These calculated values have been blurred a little, so none is exact.

For a system consisting of the complex formed by a nitrogen substitutional on oxygen and a nitrogen substitutional on oxygen in theta-Al2O3 (C2/m), the approximate HSE06 pair binding energy for Fermi level at the valence band maximum (positive if bound) is 1.87 eV.
Using approximate HSE06, we find that the pair binding energy for Fermi level at the valence band maximum (positive if bound) for the complex formed by an arsenic substitutional on nitrogen and a calcium substitutional on gallium in wurtzite GaN (remark: As_N–Ca_Ga(+4) can rearrange into a lower defect; As_N–Ca_Ga(+4) may not be converged; As_N–Ca_Ga can rearrange into a lower defect; the host may rearrange around As_N–Ca_Ga(+4)) is 1.65 eV.
For the complex formed by a hafnium substitutional on aluminum and a silicon substitutional on aluminum in w-AlN (remark: the host may rearrange around Hf_Al–Si_Al(-2)), approximate PBE0 gives the pair binding energy for (Hf_Al–Si_Al)²⁻ formed from Hf_Al¹⁻ + Si_Al¹⁻ (positive if bound) as 1.97 eV.
[approximate r²SCAN] The pair binding energy for (S_Si–O_i)¹⁺ formed from S_Si¹⁺ + O_i⁰ (positive if bound) for the complex formed by sulfur on a lattice site and interstitial oxygen in c-Si is about 0.8 eV.
The approximate HSE06 pair binding energy for (C_N–Si_Al)¹⁺ formed from C_N⁰ + Si_Al¹⁺ (positive if bound) for the complex formed by a carbon substitutional on nitrogen and a silicon substitutional on aluminum in wurtzite AlN (P6_3mc) is about 0.5 eV.
Approximate HSE06 puts the pair binding energy for Fermi level in the middle of the gap (positive if bound) for Al on Si's site next to As on Si's site in alpha-quartz SiO2 (P3221) at 1.2 eV.
The pair binding energy for Fermi level in the middle of the gap (positive if bound) that approximate HSE06 assigns to the complex formed by a hafnium substitutional on gallium and a sulfur substitutional on oxygen in β-Ga2O3 (C2/m) is about 0.2 eV.
The short answer is that the approximate HSE06 pair binding energy for (Al_Y–V_O)¹⁺ formed from Al_Y⁰ + V_O¹⁺ (positive if bound) for the complex formed by an aluminum substitutional on yttrium and a vacancy on the oxygen sublattice in bixbyite Y2O3 is about 0.47 eV.
We consider C on O's site next to a vacancy of O in HfZrO4 (Pc, an ordered alloy), for which the approximate HSE06 pair binding energy for (C_O–V_O)⁴⁻ formed from C_O²⁻ + V_O²⁻ (positive if bound) is -0.1 eV.
